Machine-learning estimates, not calculations

ML-predicted HSE06 predicts that interstitial O and a single Mn atom replacing Ga on neighbouring sites in wurtzite GaN has a neutral binding energy of 0.94 eV.
ML-estimated HSE06 predicts that P on As's site next to a vacancy of Ga in CuAu-type InGaAs2 (an ordered alloy) has a binding energy (positive if they attract) (Fermi level at the valence band's top) of 0.33 eV.
ML-predicted HSE06 gives vacancy-mediated Be diffusion in HfO2 (P21/c) (monoclinic, on Hf's site, paired with a vacancy of Hf, charge -6) a long-range migration barrier of 2.13 eV.
estimated HSE06 predicts that the As_O-N_i pair in α-Al2O3 (R-3c) (remark: shallow levels aren't counted) has a location of ε(0/-2) above the valence band edge of 4.54 eV.
ML-estimated HSE06 gives Cl on C's site next to Sc on Si's site in 4H-SiC a binding energy for all-neutral constituents of 3.44 eV.
ML-HSE06 predicts that a C_O substitution paired with Ta replacing a Zr atom in HfZrO4 (Pc) (an ordered alloy) (remark: shallow levels aren't counted) has a location of ε(-3/-5) above the valence band edge of 5.56 eV.
ML-predicted HSE06 predicts that an extra, interstitial C atom beside Nb substituting for Ti in rutile TiO2 (remark: shallow levels aren't counted) has a thermodynamic charge transition level (+1/0) from the valence band of 2.88 eV.
ML-HSE06 predicts that a complex of a tungsten atom occupying a zirconium site and a H_i interstitial in monoclinic ZrO2 has a pair binding energy for a Fermi level at the conduction band's bottom of 0.11 eV.
estimated HSE06 predicts that the 1NN complex of Fe at an interstitial site with As occupying one O site in argutite (GeO2) (remark: shallow levels aren't counted) has a ε(+2/+1) − E_V of 1.71 eV.
ML-HSE06 gives Zn on the Ga sublattice as a nearest neighbour of a single As atom replacing Ga in β-Ga2O3 a pair binding energy at total charge +1 of 1.01 eV.
ML-HSE06 gives F on N's site next to interstitial H in h-BN a E_B (neutral) of 3.69 eV.
ML-estimated HSE06 gives a complex of molybdenum at a tungsten site and a Ti_W substitution in bulk 2H-WSe2 an energy lowering upon pairing, Mo_W(0) + Ti_W(-2) → Mo_W–Ti_W(-2) of -0.19 eV.
ML-estimated HSE06 predicts that a nearest-neighbor pair of In replacing an Al atom and an I_N substitution in wurtzite AlN (P63mc) has a binding energy (positive if they attract) (Fermi level at the valence band's top) of -0.01 eV.
ML-HSE06 predicts that a nearest-neighbor pair of a Mn_i interstitial and a H interstitial in InGaZnO4 (P2/m) (an ordered alloy) (remark: shallow levels aren't counted) has a +5/+4 charge-state transition energy above the VBM of 0.21 eV.
ML-HSE06 gives sulfur substituting for silicon paired with a germanium atom at an interstitial site in SiGe, ordered as zinc blende (the real alloy is random) a binding energy of the complex formed via S_Si(+1) + Ge_i(+1) → S_Si–Ge_i(+2) of 0.81 eV.
ML-estimated HSE06 predicts that In on Sn's site next to Sc on Sn's site in α-SnO (P4/nmm) (remark: shallow levels aren't counted) has a E_C − ε(0/-2) of 0.1 eV.
ML-estimated HSE06 gives Au on Si's site next to interstitial Co in diamond cubic Si (Fd-3m) a binding energy for E_F pinned at the conduction band's bottom of 1.36 eV.
ML-estimated HSE06 predicts that a Zn_Sc substitution beside substitutional Sn on the Sc sublattice in bixbyite Sc2O3 (remark: shallow levels aren't counted) has a transition level above valence band (+2/+1) of 0.53 eV.
estimated HSE06 gives Ga substituting for C adjacent to Cu at an interstitial site in C (Fd-3m) a binding energy evaluated at the conduction band's bottom of -0.26 eV.